Formula; Theory; Gibbs free energy of grain boundary segregation [eV]
Cr-doped Ir at 650 K; ML-DFT-r2SCAN; -0.1
I in Ru at 700 K; ML-DFT-r2SCAN; -1.4
Zn-doped Ni at 900 K; ML-DFT-r2SCAN; -0.2
V-doped W at 550 K; ML-DFT-r2SCAN; -0.2
In-doped Al at 750 K; ML-DFT-r2SCAN; -0.5
Sb in Ru at 650 K; ML-DFT-r2SCAN; -0.8
Hg-doped Pt at 550 K; ML-DFT-r2SCAN; -0.3
In-doped Cu at 450 K; ML-DFT-r2SCAN; -0.6
N-doped Pt at 600 K; ML-DFT-r2SCAN; -0.4
Be-doped Cu at 700 K; ML-DFT-r2SCAN; -0.4
Co-doped Ti at 450 K; ML-DFT-r2SCAN; -0.7
Pt in hcp Co at 650 K; ML-DFT-r2SCAN; -0.2
In-doped Mo at 650 K; ML-DFT-r2SCAN; -0.9
V-doped Al at 800 K; ML-DFT-r2SCAN; -0.2
Br-doped hcp-Co at 550 K; ML-DFT-r2SCAN; -1.1
Hg-doped Co at 750 K; ML-DFT-r2SCAN; -0.7
Tl in Co at 800 K; ML-DFT-r2SCAN; -0.9
Hg-doped Ru at 500 K; ML-DFT-r2SCAN; -0.9
Ru-doped Au at 850 K; ML-DFT-r2SCAN; -0.1
Au-doped Ru at 650 K; ML-DFT-r2SCAN; -0.7
I in Al at 450 K; ML-DFT-r2SCAN; -1.8
In-doped Co at 400 K; ML-DFT-r2SCAN; -0.7
Br-doped Ni at 550 K; ML-DFT-r2SCAN; -1.3
Ti-doped Rh at 700 K; ML-DFT-r2SCAN; -0.2
Zr-doped Pt at 550 K; ML-DFT-r2SCAN; -0.2
Mg-doped Cu at 650 K; ML-DFT-r2SCAN; -0.5
Sb-doped Cu at 400 K; ML-DFT-r2SCAN; -0.8
Sr-doped Ag at 650 K; ML-DFT-r2SCAN; -0.9
Se in Co at 500 K; ML-DFT-r2SCAN; -0.8
Hg-doped Mo at 550 K; ML-DFT-r2SCAN; -1.3
Mg-doped Mo at 600 K; ML-DFT-r2SCAN; -0.5
Bi-doped Cu at 400 K; ML-DFT-r2SCAN; -1.0